ML-DFT (r2SCAN) predicts that the (10-10) face of La(OH)3 (P63/m, no. 176) has a surface formation energy of 0.36 J/m2.